Estimates for ideal, clean interfaces

When I-4 Cu2ZnSnS4(001) on F-43m BeSe(100) is calculated with estimated r2SCAN+rVV10, the interfacial work of separation is 1.8 J m⁻².
We ran estimated r2SCAN+rVV10 on Ag(001) on YAlO3(001) (orthorhombic perovskite structure) (remark: this method failed a lab check: a work of adhesion's change between two substrates) and found that its interfacial work of separation is 0.9 J m⁻².
We ran estimated r2SCAN+rVV10 on a film of hexagonal WC (11-20) on fcc Ni (100) and found that its interfacial work of separation is 4.8 J m⁻².
We ran estimated r2SCAN+rVV10 on a film of cubic BaSnO3 (110) on tetragonal CdGeAs2 (110) and found that its interfacial work of separation is 1.3 J m⁻².